Output of a DFT surrogate for known or invented materials

| compound | theory | remark | work of separation [J m-2] |
|---|---|---|---|
| Rh(001) coating on TaC(001) (rock salt type) | ML-r2SCAN+rVV10 | this method failed a lab check | 4.08 |
| CoAl(110) coating on SrF₂(110) (fluorite type) | ML-r2SCAN+rVV10 | this method failed a lab check | 0.48 |
| Rh(111) on TiSi(001) (FeB structure) | ML-r2SCAN+rVV10 | this method failed a lab check | 4.78 |
| Sc(0001) coating on CdF₂(111) (fluorite type) | ML-r2SCAN+rVV10 | this method failed a lab check | 3.49 |
| Zn(0001) coating on TiO₂(110) (brookite structure) | ML-r2SCAN+rVV10 | this method failed a lab check | 0.60 |
| Cd(0001) coating on Si₃N₄(0001) (α-silicon nitride structure) | ML-r2SCAN+rVV10 | this method failed a lab check | 0.87 |
| Ca(001) coating on VB(101) (CrB type) | ML-r2SCAN+rVV10 | this method failed a lab check | 2.07 |
| RuAl(110) coating on LiTaO₃(101̄0) (lithium niobate type) | ML-r2SCAN+rVV10 | this method failed a lab check | 1.33 |
| Cu(111) coating on Ti₂N(101) (anti-rutile type) | ML-r2SCAN+rVV10 | this method failed a lab check | 2.82 |
| Ca(001) coating on Nb₂O₅(110) (B-type pentoxide type) | ML-r2SCAN+rVV10 | this method failed a lab check | 2.56 |
| Ni(111) coating on WB(110) (α-MoB type) | ML-r2SCAN+rVV10 | this method failed a lab check | 4.30 |
| Re(0001) on Sc-ended ScB2(0001) (aluminium diboride structure) | ML-r2SCAN+rVV10 | this method failed a lab check | 4.12 |